# Predictions of a model fitted to DFT for possibly hypothetical materials (not simulated directly)

* (2 1 1)-oriented K5Ba3Bi4Hf4O24 surface in P-43m: ML-r2SCAN meta-GGA electron work function 5.4 eV
* C11H13HgN2O in P-1: ML-r2SCAN+rVV10 estimated bandgap energy 2.8 eV
* MgZnSn2(SO4)6 in R3, lithium-for-zinc substitution: ML-r2SCAN with HSE06 band edges (remark: further charges may be stable) (0/-) CTL above the VBM 1.5 eV
* MnF2(100)/Rb2S3(110), lattice match 2: ML-r2SCAN+rVV10 with HSE06 band edges valence-band edge of MnF2 above that of Rb2S3 -1.9 eV
* CdS0.5625Te0.4375/In0.25Al0.0625Ga0.6875As on AlAs(001): ML-HSE06 with spin–orbit coupling (remark: this method failed a lab check) valence-band edge of CdS0.5625Te0.4375 above that of In0.25Al0.0625Ga0.6875As -0.3 eV
* Cu3ThO5 in I4/mcm: ML-r2SCAN meta-GGA hole effective mass 2.6 m₀
* Ni3Cd on amorphous Al2O3 with 4.5 O/nm² between them: ML-r2SCAN meta-GGA (remark: a learned potential made the glass) unrelaxed work of separation 2.1 J m-2
* Sr3Fe2O7 in I4/mmm: ML-r2SCAN+U (remark: without LO-TO splitting) highest-frequency Γ mode without LO–TO splitting 541 cm-1
* Ca[La(OH)4]2 in P-1: ML-HSE06 hybrid DFT clamped-ion dielectric permittivity ε(∞) 2.9
* ZnSrAlTaO6 in P-1: ML-r2SCAN meta-GGA estimated bandgap energy 4.4 eV
* AlAsSb (18.75% Sb)/InAsP (37.5% P) heterostructure, pseudomorphic on GaAs(001): ML-HSE06 with spin–orbit coupling (remark: this method failed a lab check) conduction-band edge of InAs0.625P0.375 above that of AlAs0.8125Sb0.1875 -0.5 eV
* Imma MgB7(001) on I4/mcm SrS2(112): ML-r2SCAN+rVV10 (remark: this method failed a lab check) work of separation 2.0 J m-2
* TaB on ZnSe(001): ML-r2SCAN with HSE06 band edges (remark: this method failed a lab check) n-type Schottky barrier height 1.2 eV
* CaYPt4Sn2 in P-6m2: ML-r2SCAN meta-GGA plasma frequency 5.2 eV
* Zr3Ni4Ga in R-3m: ML-r2SCAN meta-GGA plasma frequency 3.0 eV
* Ba2SiSe5 in Cm, at 300 K: ML-r2SCAN+rVV10 lattice thermal conductivity without isotope scattering 0.5 W m⁻¹ K⁻¹
* a-Al2O3/Y3Nb interface: ML-r2SCAN meta-GGA (remark: a learned potential made the glass) unrelaxed work of separation 3.9 J m-2
* SrMg(100) deposited on orthorhombic BiVO4(010): ML-r2SCAN+rVV10 with HSE06 band edges (remark: this method failed a lab check) n-type Schottky barrier height 0.3 eV
* Eu2CoAu4Ga3 in P-4m2: ML-r2SCAN meta-GGA K_0 87 GPa
* (1 0 1)-oriented AgRh2Si2 surface in I4/mmm: ML-r2SCAN meta-GGA surface energy σ 1.5 J m-2
* Sm3CrO6 in R-3, (10-11) surface: ML-r2SCAN meta-GGA surface energy σ 1.4 J m-2
* amorphous Hf0.68Al0.17Nb0.15OxNy (N/(N+O) = 0.19): ML-r2SCAN+rVV10 (remark: a learned potential made the glass) modulus of elasticity 153 GPa
* PaBeAl3Ge4 in Cm: ML-r2SCAN meta-GGA K_0 83 GPa
* 1L MoTe2/Ti2CCl2: ML-r2SCAN+rVV10 unrelaxed work of separation W_sep 0.3 J m-2